# A fitted model's guesses (not simulated directly)

According to ML-r2SCAN, Ba2NaSbF12 in #9 has an estimated hydrostatic deformation potential of the lowest direct gap (dE/d ln V) of 0.68 eV.
At the ML-r2SCAN level, C7H6N4S in P-1 shows an estimated hydrostatic deformation potential of the lowest direct gap (dE/d ln V) of 0.96 eV.
At the ML-r2SCAN level, ZnSeO4 in I-4 shows an estimated hydrostatic deformation potential of the lowest direct gap (dE/d ln V) of -0.06 eV.
At the ML-r2SCAN level, Cd2SeO4(TeO3) in #4 shows an estimated hydrostatic deformation potential of the lowest direct gap (dE/d ln V) of -1.57 eV.
According to ML-r²SCAN+U, BaCrO3 in #63 has an estimated hydrostatic deformation potential of the lowest direct gap (dE/d ln V) of 0.46 eV.
According to ML-r2SCAN, SrCaTe2O8 in P-3m1 has an estimated hydrostatic deformation potential of the lowest direct gap (dE/d ln V) of -1.16 eV.
According to ML-r²SCAN+rVV10, Te5Pd2I2Br in #14 has an estimated hydrostatic deformation potential of the lowest direct gap (dE/d ln V) of 1.39 eV.
According to ML-r2SCAN, KYP2O7 in Cmcm has an estimated hydrostatic deformation potential of the lowest direct gap (dE/d ln V) of -3.52 eV.
At the ML-r²SCAN+rVV10 level, BeSn5Se6 in #12 shows an estimated hydrostatic deformation potential of the lowest direct gap (dE/d ln V) of 3.38 eV.
According to ML-r2SCAN, Na3Li3SeO6 in R3 has an estimated hydrostatic deformation potential of the lowest direct gap (dE/d ln V) of -4.44 eV.
According to ML-r2SCAN, Ca8Al3GaSi4O22 in #81 has an estimated hydrostatic deformation potential of the lowest direct gap (dE/d ln V) of -5.00 eV.
According to ML-r2SCAN, Na3WO4Cl in #129 has an estimated hydrostatic deformation potential of the lowest direct gap (dE/d ln V) of -1.82 eV.
At the ML-r2SCAN level, Sr2YTaO6 (strontium yttrium tantalate) in #12 shows an estimated hydrostatic deformation potential of the lowest direct gap (dE/d ln V) of -2.77 eV.
According to ML-r²SCAN+rVV10, Na2Fe2AgAsS7 in #2 has an estimated hydrostatic deformation potential of the lowest direct gap (dE/d ln V) of 0.91 eV.
At the ML-r²SCAN+U level, Li3Co2SbO6 in Pccn shows an estimated hydrostatic deformation potential of the lowest direct gap (dE/d ln V) of -1.09 eV.
According to ML-r2SCAN, MgCa3Zr4O12 in Pm has an estimated hydrostatic deformation potential of the lowest direct gap (dE/d ln V) of -1.43 eV.
At the ML-r²SCAN+U level, BaCu14O8 in Pban shows an estimated hydrostatic deformation potential of the lowest direct gap (dE/d ln V) of -0.49 eV.
At the ML-r²SCAN+rVV10 level, La2SSe2 in #71 shows an estimated hydrostatic deformation potential of the lowest direct gap (dE/d ln V) of 2.39 eV.
At the ML-r²SCAN+rVV10 level, CsRbAgOsCl8 in #99 shows an estimated hydrostatic deformation potential of the lowest direct gap (dE/d ln V) of 1.17 eV.
At the ML-r2SCAN level, CaTeO4 (calcium tellurate) in #88 shows an estimated hydrostatic deformation potential of the lowest direct gap (dE/d ln V) of -1.95 eV.
At the ML-r²SCAN+U level, La6Fe2P4H3O20 in #128 shows an estimated hydrostatic deformation potential of the lowest direct gap (dE/d ln V) of 0.17 eV.
According to ML-r²SCAN+rVV10, LiCuThSe3 in #63 has an estimated hydrostatic deformation potential of the lowest direct gap (dE/d ln V) of 0.79 eV.
According to ML-r2SCAN, CaYPTe in #160 has an estimated hydrostatic deformation potential of the lowest direct gap (dE/d ln V) of 1.57 eV.
According to ML-r²SCAN+rVV10, C4H7N9 in P21/c has an estimated hydrostatic deformation potential of the lowest direct gap (dE/d ln V) of 1.41 eV.
According to ML-r²SCAN+rVV10, RbBr in Fm-3m has an estimated hydrostatic deformation potential of the lowest direct gap (dE/d ln V) of -2.84 eV.
At the ML-r²SCAN+U level, Fe7In(PO4)8 in Pnma shows an estimated hydrostatic deformation potential of the lowest direct gap (dE/d ln V) of -0.63 eV.
According to ML-r2SCAN, SrSnSeO6 in R3m has an estimated hydrostatic deformation potential of the lowest direct gap (dE/d ln V) of -4.79 eV.
According to ML-r2SCAN, Cu3TeS3Cl in #160 has an estimated hydrostatic deformation potential of the lowest direct gap (dE/d ln V) of 0.18 eV.
At the ML-r2SCAN level, Na3MoO4Cl in #129 shows an estimated hydrostatic deformation potential of the lowest direct gap (dE/d ln V) of -0.21 eV.
At the ML-r²SCAN+rVV10 level, In3AlTe6 in Cmc21 shows an estimated hydrostatic deformation potential of the lowest direct gap (dE/d ln V) of -0.03 eV.
According to ML-r²SCAN+rVV10, Ag2P3 in C2/m has an estimated hydrostatic deformation potential of the lowest direct gap (dE/d ln V) of 0.98 eV.